Approximate values: calculated results with some random noise added.

For a hydrogen–hydrogen defect pair (H$_{i}$–H$_{i}$) in cuprite (Cu$_2$O), the binding energy (positive if they attract) (between neutral defects) at the approximate HSE06 level of theory is about 0.91 eV.
System: In on Hf's site next to Nb on Hf's site in monoclinic HfO2 (P21/c); functional: approximate HSE06; binding energy (positive if they attract) (between neutral defects): about 3.87 eV.
For the binding energy (positive if they attract) (between neutral defects) for C on Ge's site next to P on Ge's site in diamond-cubic Ge (Fd-3m), the approximate HSE06 value is about -0.48 eV.
Going by approximate HSE06, the binding energy (positive if they attract) (between neutral defects) for a vacancy–vacancy defect pair (V$_{O}$–V$_{O}$) in monoclinic HfO$_2$ (P2$_1$/c, No. 14) should be about -0.10 eV.
Question: For a magnesium–arsenic defect pair (Mg$_{Si}$–As$_{Si}$) in 4H-SiC (P6$_3$mc, No. 186), what is the binding energy (positive if they attract) (between neutral defects) in approximate HSE06? Answer: about 2.99 eV.
Question: For a titanium–sulfur defect pair (Ti$_{Ga}$–S$_{O}$) in monoclinic Ga$_2$O$_3$, what is the binding energy (positive if they attract) (between neutral defects) in approximate HSE06? Answer: -0.32 eV.
With exchange and correlation described by approximate HSE06, the binding energy (positive if they attract) (between neutral defects) for I on Te's site next to a vacancy of Cd in zinc-blende CdTe (F-43m) is 1.34 eV.
Going by approximate HSE06, the binding energy (positive if they attract) (between neutral defects) for a phosphorus–chlorine defect pair (P$_{Te}$–Cl$_{Te}$) in CdTe should be 1.88 eV.
The binding energy (positive if they attract) (between neutral defects) that approximate HSE06 assigns to a vacancy–magnesium defect pair (V$_{B}$–Mg$_{B}$) in BN (F$\bar{4}$3m, No. 216) (remark: Mg_B–v_B(0) can rearrange into a lower defect; Mg_B–v_B can rearrange into a lower defect) is about 1.07 eV.
Result for Mg on Al's site next to Si on Al's site in wurtzite AlN (P63mc), approximate HSE06 level, binding energy (positive if they attract) (between neutral defects): 5.49 eV.
The binding energy (positive if they attract) (between neutral defects) that approximate HSE06 assigns to an yttrium–lanthanum defect pair (Y$_{Al}$–La$_{Al}$) in sapphire (Al$_2$O$_3$) is about 0.25 eV.
In the case of a germanium–germanium defect pair (Ge$_{Si}$–Ge$_{Si}$) in 4H-SiC, the binding energy (positive if they attract) (between neutral defects) from approximate HSE06 is 0.13 eV.
